Estimated by a model fitted to DFT

ML-predicted r²SCAN+rVV10 predicts that Ni3Ge(110)/Ni3S2(01-12) has a work of interfacial separation of 3.36 J/m^2.
ML-predicted r²SCAN+rVV10 predicts that Fm-3m PbF2(111) on Cmc21 Si2N2O(110) has a work of interfacial separation of 1.58 J/m^2.
ML-predicted r²SCAN+rVV10 predicts that MgH2(100)/RbN3(112) has a work of interfacial separation of 0.4 J/m^2.
ML-predicted r²SCAN+rVV10 gives TiB(101)/Fe(110) a work of interfacial separation of 4.49 J/m^2.
ML-predicted r²SCAN+rVV10 predicts that HfIr3(111)/RuB2(100) has a work of interfacial separation of 4.75 J/m^2.
ML-predicted r²SCAN+rVV10 predicts that the interface between Zn(0001) and cubic perovskite-structured KMgF3(110) (remark: this method failed a lab check: a work of adhesion's change between two substrates) has a work of separation (WoS) of 0.36 J/m^2.
ML-predicted r²SCAN+rVV10 gives ScS(100)/GeSe(001) (remark: this method failed a lab check: work of separation) a work of interfacial separation of 0.66 J/m^2.
ML-predicted r²SCAN+rVV10 gives NbP(101)/V2AlC(0001) a work of interfacial separation of 4.52 J/m^2.
ML-predicted r²SCAN+rVV10 gives TiSi2(010) [Cmcm]/HfGeO4(001) (remark: this method failed a lab check: work of separation) a work of interfacial separation of 2.3 J/m^2.
ML-predicted r²SCAN+rVV10 gives NbSe3(10-1)/Pt2Si3(0001) a work of interfacial separation of 0.82 J/m^2.
ML-predicted r²SCAN+rVV10 gives NdCd(100)/Sc5Si3(10-10) a work of interfacial separation of 2.32 J/m^2.
ML-predicted r²SCAN+rVV10 predicts that Fd-3m LaPt2(100) on I4/mmm Ba2HfS4(001) (remark: this method failed a lab check: work of separation) has a work of interfacial separation of 1.13 J/m^2.
ML-predicted r²SCAN+rVV10 predicts that Pt6Si5(001)/ZrSiSe(001) has a work of interfacial separation of 0.9 J/m^2.
ML-predicted r²SCAN+rVV10 predicts that SiTe2(10-10)/PrH2(111) has a work of interfacial separation of 1.37 J/m^2.
ML-predicted r²SCAN+rVV10 gives Gd2BiO2(001)/CuAlTe2(001) (remark: this method failed a lab check: work of separation) a work of interfacial separation of 1.76 J/m^2.
ML-predicted r²SCAN+rVV10 predicts that Pd3B(001)/Al(100) has a work of interfacial separation of 3.32 J/m^2.
ML-predicted r²SCAN+rVV10 gives the interface between Pt(111) and baryte-structured BaSO4(100) (remark: this method failed a lab check: a work of adhesion's change between two substrates) a work of separation (WoS) of 0.52 J/m^2.
ML-predicted r²SCAN+rVV10 predicts that Cmcm VB(010) on P4/mmm Ba2Nb5O9(001) has a work of interfacial separation of 4.64 J/m^2.
ML-predicted r²SCAN+rVV10 gives HfB2(11-20)/Ca3Ti2O7(110) (remark: this method failed a lab check: work of separation) a work of interfacial separation of 2.46 J/m^2.
ML-predicted r²SCAN+rVV10 predicts that the interface between Be(0001) and rock salt-structured TaC(110) (remark: this method has passed no lab check, and failed one on pairs that react) has a work of separation (WoS) of 3.96 J/m^2.
ML-predicted r²SCAN+rVV10 predicts that Cr3C(001)/ThN(100) has a work of interfacial separation of 2.99 J/m^2.
ML-predicted r²SCAN+rVV10 gives the interface between Rh(001) and TiAl-terminated antiperovskite-structured Ti3AlC(111) (remark: this method has passed no lab check, and failed one on pairs that react) a work of separation (WoS) of 6.1 J/m^2.
ML-predicted r²SCAN+rVV10 gives FeNi(100)/CaTi2O4(021) a work of interfacial separation of 3.22 J/m^2.
ML-predicted r²SCAN+rVV10 gives TaSb2(001)/HfSe2(0001) (remark: this method failed a lab check: work of separation) a work of interfacial separation of 1.12 J/m^2.